A fitted model's guesses for known or invented materials (not calculations)

With ML-r2SCAN+rVV10 with HSE06 band edges, we obtain for niobium(110) in contact with disilicon dinitride oxide (110) (sinoite structure) an n-type Schottky barrier height of 3.6 eV.
Calculations on copper(111) in contact with gallium oxide (0001) (corundum structure) with ML-r2SCAN+rVV10 with HSE06 band edges yield an n-type Schottky barrier height of 2.0 eV.
Calculations on CoAl(110) on GaN(11−20) (wurtzite structure) with ML-r2SCAN+rVV10 with HSE06 band edges yield an n-type Schottky barrier height of 1.2 eV.
Calculations on tin(100) in contact with yttrium orthosilicate (−111) (X2 oxyorthosilicate structure) with ML-r2SCAN+rVV10 with HSE06 band edges yield an n-type Schottky barrier height of 2.9 eV.
With ML-r2SCAN+rVV10 with HSE06 band edges, we obtain for K(110) on PbF2(110) (fluorite structure) an n-type Schottky barrier height of 1.1 eV.
Calculations on Ni(001) on YPO4(100) (zircon structure) with ML-r2SCAN+rVV10 with HSE06 band edges yield an n-type Schottky barrier height of 3.7 eV.
With ML-r2SCAN+rVV10 with HSE06 band edges, we obtain for chromium(110) in contact with lanthanum oxide (0001) (A-type sesquioxide structure) an n-type Schottky barrier height of 1.1 eV.
With ML-r2SCAN+rVV10 with HSE06 band edges, we obtain for hafnium(0001) in contact with magnesium tungstate (010) (wolframite structure) an n-type Schottky barrier height of 0.5 eV.